Surrogate-model predictions

Pm-3m TmAu(100) on P63/mmc K3As(0001) by estimated r2SCAN+rVV10 (remark: this method failed a lab check: work of separation) => separation work 0.94 J m-2